Surrogate-model predictions for materials that may not exist.

Crystal & Space group & System & Method & Result \\
\hline
Zr2Zn3 & Fdd2 & (010) surface & ML-DFT (r2SCAN) & surface energy 1.8 J/m2 \\
BaV3NS4 & Pm & - & ML-DFT (r2SCAN) & bulk modulus 61 GPa \\